# Learned estimates of DFT results for real and hypothetical materials (not first-principles results)

When amorphous Hf69Zr18La8Nb5 oxide is calculated with ML-r2SCAN+rVV10 (remark: a learned potential made the glass), the Young's modulus is 137 GPa. We ran ML-r2SCAN+rVV10 on Mo2BiZr2P3 (space group P1) and found that its bulk modulus is 145 GPa. When Hg0.3125Zn0.6875S0.625Se0.375/GaAs0.5P0.5 on AlAs0.0625P0.9375(001) is calculated with ML-HSE06 + spin-orbit coupling (remark: this method failed a lab check), the hole barrier from the first layer into the second is -0.6 eV. When SnAg6Ga2BaTe2 (space group Fm-3m) is calculated with ML-r2SCAN meta-GGA, the bulk modulus is 57 GPa. We ran ML-r2SCAN, quasi-harmonic to first order on Cs3PO4 (space group P213) and found that its mean linear thermal expansion at 300 K by r2SCAN is 24 10⁻⁶/K. We ran ML-r2SCAN+rVV10 on the Cu(001)/MoO3(100) interface (remark: this method failed a lab check) and found that its work of separation is 1.0 J/m². When melt-quenched amorphous Ta0.38Ti0.29Si0.23Nb0.1O2.24 is calculated with ML-r2SCAN+rVV10 (remark: a learned potential made the glass), the Young's modulus is 84 GPa. When Rh2Pd5In2Mg9La4 (space group Im-3) is calculated with ML-r2SCAN meta-GGA (remark: without LO-TO splitting), the highest zone-center phonon frequency is 264 cm-1. When GeSCl2 (space group Pnna) is calculated with ML-r2SCAN+rVV10, the mean electron effective mass is 0.8 m_e. We ran ML-r2SCAN+U on HfEuCaKO6 (space group F-43m) and found that its predicted band gap is 0.0 eV. When R-3m CdCl2(0001) on P42/mnm MnO2(110) is calculated with ML-r2SCAN+rVV10 (remark: this method failed a lab check), the work of separation is 0.3 J/m². We ran ML-r2SCAN+rVV10 on the (100) surface of Tb2HfS5 (space group Pnma) (remark: 4f levels left out) and found that its ionization energy is 5.9 eV.